a-Ge₅Te₇₂Se₂₃ was studied in ML-r2SCAN+rVV10 (remark: a learned potential made the glass), where its Young's modulus (Y) equals 17.9 GPa.
tetragonal Ba₅Hf₃Zn₂O₁₃ in I4/mmm was studied in ML-r2SCAN+rVV10, where its total (electronic + ionic) dielectric constant equals 30.0.
Within ML-HSEsol, triclinic Mg₁₁Be₆SnTe₆S₁₂ in P1 is found to have a formation enthalpy of -1.13 eV atom⁻¹.
tetragonal Ba₇Nb₂Ga₄Ge₁₀ in P4₂/mnm was studied in ML-r2SCAN, where its estimated E_gap equals 0.00 eV.
Within ML-r2SCAN, a (011̄8)-oriented surface of rhombohedral CaLuMo₂N₄ in R3̄m is found to have a surface energy per unit area of 1.14 J m⁻².
WC(112̄0) deposited on Ge(100) was studied in ML-r2SCAN+rVV10 with HSE06 band edges (remark: this method failed a lab check), where its Schottky barrier height for electrons equals 0.63 eV.
the junction between AgTaO₃ and Ba₀.₅Sr₀.₅Zr₀.₂₅Si₀.₇₅O₃, coherently strained to (001)-oriented AgTaO₃ was studied in an ML model of a dielectric-dependent hybrid + spin-orbit coupling (remark: this method failed a lab check), where its hole barrier from AgTaO₃ into Ba₀.₅Sr₀.₅Zr₀.₂₅Si₀.₇₅O₃ equals 0.75 eV.
Within ML-r2SCAN+rVV10, a-As₃₅Se₃₀S₃₅ (remark: a learned potential made the glass) is found to have a mass per unit volume of 3.65 g/cm3.
N on S's site in AgAlSeS in Cc was studied in ML-r2SCAN with HSE06 band edges (remark: further charges may be stable), where its acceptor ionization energy (-/0) equals 0.64 eV.
Ba3V2S8 in R-3m was studied in ML-r2SCAN, where its effective hole mass equals 0.90 m0.
A (001)-oriented surface of orthorhombic Rb₄PbTiO₆ in Amm2 was studied in ML-r2SCAN, where its surface energy per unit area equals 0.39 J m⁻².
Within ML-r2SCAN, amorphous 53WO₃·32SiO₂·15MgO (remark: a learned potential made the glass) is found to have a static relative permittivity of 7.37.